At the ML-HSE06 level, NpSc4In6Ag2S18 [#148] shows an estimated VBM–CBM gap of 1.88 eV.

At the ML-HSE06 level, TaGeIrRuW2 [#8] shows an estimated VBM–CBM gap of 0.00 eV.

At the ML-HSE06 level, CaPbI4 [C2/m] shows an estimated VBM–CBM gap of 3.32 eV.

According to ML-DD-r2SCANH with spin-orbit coupling, Hf7Sb4TeO26 [#11] has an estimated VBM–CBM gap of 4.12 eV.

According to ML-HSE06, K3NaNb4(AsO4)8 [#1] has an estimated VBM–CBM gap of 4.58 eV.

According to ML-HSE06, KSr4In7SnO17 [#58] has an estimated VBM–CBM gap of 3.06 eV.

According to an ML model of an optimally tuned hybrid with spin-orbit coupling, C24H14O4 [#2] has an estimated VBM–CBM gap of 3.74 eV.

According to ML-HSE06, CuNiSbS3 [#19] has an estimated VBM–CBM gap of 1.35 eV.

At the ML-HSE06 level, Ba3CaTeO6 [#121] shows an estimated VBM–CBM gap of 3.06 eV.

According to ML-HSE06, Ga2GeP2 [#166] has an estimated VBM–CBM gap of 0.15 eV.

According to ML-HSE06, PtSe2Cl2 [#12] has an estimated VBM–CBM gap of 1.17 eV.

According to ML-HSE06, Pb7Cl2F12 [P-6] has an estimated VBM–CBM gap of 5.42 eV.